Estimated by a model fitted to DFT

At the estimated r2SCAN+rVV10 level, the GdTaO<sub>4</sub>(001) [P2/c]/InPO<sub>4</sub>(011) [Cmcm] interface shows an ideal work of separation of 1.6 J/m².

According to estimated r2SCAN+rVV10, the Si<sub>2</sub>N<sub>2</sub>O(100) [Cmc2<sub>1</sub>]/MgO<sub>2</sub>H<sub>2</sub>(0001) [P-3m1] interface has an ideal work of separation of 0.91 J/m².

At the estimated r2SCAN+rVV10 level, the Al<sub>2</sub>O<sub>3</sub>(100) [C2/m]/NaCl(100) [Fm-3m] interface shows an ideal work of separation of 0.29 J/m².

According to estimated r2SCAN+rVV10, the TiAlN<sub>2</sub>(001) [P4/mmm] [rock salt (100)]/AlAs(100) [F-43m] interface (remark: this method failed a lab check: work of separation) has an ideal work of separation of 1.94 J/m².

At the estimated r2SCAN+rVV10 level, the Ta(110) [Im-3m]/SrF<sub>2</sub>(110) [Fm-3m] interface (remark: this method failed a lab check: work of separation) shows an ideal work of separation of 0.74 J/m².

At the estimated r2SCAN+rVV10 level, Im-3m Ta(100) on Pm-3m YPt3(110) shows an ideal work of separation of 5.32 J/m².

According to estimated r2SCAN+rVV10, the Nb<sub>3</sub>Si(100) [P4<sub>2</sub>/n]/ScS(100) [Fm-3m] interface has an ideal work of separation of 2.15 J/m².

According to estimated r2SCAN+rVV10, the Co<sub>2</sub>MnSi(111) [Fm-3m]/Fe(100) [Im-3m] interface has an ideal work of separation of 4.56 J/m².

At the estimated r2SCAN+rVV10 level, the BaMoO<sub>3</sub>(100) [Pm-3m]/Er(10-10) [P6<sub>3</sub>/mmc] interface shows an ideal work of separation of 3.38 J/m².

At the estimated r2SCAN+rVV10 level, the Ag<sub>2</sub>BaGeS<sub>4</sub>(001) [I-42m]/YPtSb(100) [F-43m] interface shows an ideal work of separation of 1.28 J/m².

At the estimated r2SCAN+rVV10 level, the Ta<sub>4</sub>AlC<sub>3</sub>(0001) [P6<sub>3</sub>/mmc]/YSi<sub>2</sub>(103) [I4<sub>1</sub>/amd] interface shows an ideal work of separation of 3.65 J/m².

According to estimated r2SCAN+rVV10, I4/mmm MoSi2(110) on I41md NbP(001) has an ideal work of separation of 4.57 J/m².

At the estimated r2SCAN+rVV10 level, Fm-3m Ag(111) on Pm-3m VTc(111) shows an ideal work of separation of 2.73 J/m².

According to estimated r2SCAN+rVV10, the La<sub>10</sub>Si<sub>8</sub>O<sub>3</sub>(10-10) [P6/mmm]/Ta<sub>2</sub>N(11-2-1) [P-31m] interface has an ideal work of separation of 2.56 J/m².

At the estimated r2SCAN+rVV10 level, the NiB(111) [Cmcm]/Rh<sub>2</sub>P(100) [Fm-3m] interface shows an ideal work of separation of 4.8 J/m².

According to estimated r2SCAN+rVV10, the SrCl<sub>2</sub>(110) [Fm-3m]/Rb<sub>2</sub>S(110) [Fm-3m] interface has an ideal work of separation of 0.46 J/m².

At the estimated r2SCAN+rVV10 level, P6/mmm YCu5(0001) on Fd-3m ScNi2(111) shows an ideal work of separation of 4.23 J/m².

According to estimated r2SCAN+rVV10, I41md NbAs(001) on Fd-3m ZnAl2S4(110) (remark: this method failed a lab check: work of separation) has an ideal work of separation of 2.3 J/m².

According to estimated r2SCAN+rVV10, the Pr<sub>2</sub>O<sub>3</sub>(110) [Ia-3]/RuAl<sub>2</sub>(111) [Fddd] interface has an ideal work of separation of 1.75 J/m².

At the estimated r2SCAN+rVV10 level, Fm-3m ThGe(100) on P63/mmc Os(10-10) shows an ideal work of separation of 4.34 J/m².

At the estimated r2SCAN+rVV10 level, the Ti<sub>2</sub>O(10-10) [P-3m1]/Mg<sub>2</sub>PN<sub>3</sub>(100) [Cmc2<sub>1</sub>] interface (remark: this method failed a lab check: work of separation) shows an ideal work of separation of 2.05 J/m².

According to estimated r2SCAN+rVV10, the WC(10-11) [P-6m2]/SrGa<sub>4</sub>(101) [I4/mmm] interface has an ideal work of separation of 2.89 J/m².

At the estimated r2SCAN+rVV10 level, the Pt(110) [Fm-3m]/Ti<sub>3</sub>Al(0001) [P6<sub>3</sub>/mmc] interface shows an ideal work of separation of 5.76 J/m².

At the estimated r2SCAN+rVV10 level, the Ti(10-11) [P6<sub>3</sub>/mmc]/Ti<sub>3</sub>Ge(101) [I-4] interface shows an ideal work of separation of 3.97 J/m².